KVTe2 [P6_3/mmc], (30-31) surface | ML-DFT (r2SCAN) | ionization potential: 3.62 eV